Estimates, from a fitted model

For each compound: ML-estimated elastic constant c44 [GPa]; ML-estimated formation enthalpy [eV/at.]; ML-estimated maximum zone-centre phonon frequency [cm⁻¹]; ML-estimated Debye θ [K]
HoP2: 54 -1.2 410 358
Ga$_{0.99}$Mg$_{0.01}$CS$_{3}$: 7.9 -0.34 1157 241
Ta$_{9}$Si$_{2}$Mo$_{7}$: 115 -0.30 384 364
Sr$_{3}$TlI$_{7}$: 8.3 -1.7 133 122
Cs$_{0.95}$K$_{0.05}$F (Fm$\bar{3}$m, cubic): 7.2 -2.9 163 172
Zr$_{2.35}$Sn$_{1.65}$: 69 -0.73 256 312
CdIn$_{6}$S$_{10}$: 29.0 -0.75 352 247
Ta$_{0.54}$Fe$_{0.2923}$Te$_{0.0777}$Ga$_{0.09}$: 92 -0.23 309 300